Estimates, from a fitted model

# ML-estimated energy of formation [eV atom⁻¹]; ML-estimated Debye temperature [kelvin]
Pr6MoRh2O15 -3.0, 380
Ni-Bi compound Ni3Bi -0.02, 250
orthorhombic Br2 Ca1 H4 Se2 (Pbcn) -0.80, 160
Ce-Ir compound CeIr13 -0.14, 340
aluminum germanide Al28Ge3 -0.05, 400
Hf2InP6Os3 -0.69, 350
CuO2S (R-3m) -0.9, 300
W3As7 -0.14, 380